Machine-learning estimates, not calculations

gallium nitride (GaN) (space group P6₃mc), Cr interstitial migration, wurtzite, q = +1 by surrogate HSE06 -> migration barrier 1.37 eV
w-aluminum nitride, Mo_Al–Ca_Al pair by surrogate HSE06 (remark: shallow levels aren't counted) -> transition level above valence band (0/-1) 3.88 eV
monoclinic hafnium oxide, Oᵢ–Y_Hf pair by estimated HSE06 -> binding energy (positive if they attract) (Y_Hf(-1) + O_i(+1) → Y_Hf–O_i(0)) 0.64 eV
magnesium oxide (MgO) (space group Fm3̄m), S interstitial migration, rock-salt, q = -2 by estimated r²SCAN -> migration barrier 1.88 eV
c-boron nitride, Ta_B–Nb_B pair by ML-estimated HSE06 (remark: shallow levels aren't counted) -> transition level above valence band (-1/-2) 5.46 eV
wurtzite zinc oxide, Ga_O–Cu_Zn pair by ML-predicted HSE06 -> binding energy (positive if they attract) (Cu_Zn(0) + Ga_O(+1) → Cu_Zn–Ga_O(+1)) 1 eV
zinc-blende ZnSe (space group F-43m), Al on Zn's site next to interstitial Cr by ML-predicted HSE06 -> binding energy (positive if they attract) (Al_Zn(+1) + Cr_i(+1) → Al_Zn–Cr_i(+2)) -0.32 eV
silicon (Si) (space group Fd3̄m), Al interstitial migration, diamond-cubic, q = 0 by surrogate r²SCAN -> migration barrier 1.39 eV